Machine-learning estimates, not calculations

hexagonal Sc2O2S(0001)/orthorhombic BaZnOS(110) interface by ML-predicted r2SCAN+rVV10 -> work of separation 1.1 J/m²
R-3m PtTe(0001) on P6422 TaSi2(0001) by ML-predicted r2SCAN+rVV10 -> work of separation 1.36 J/m²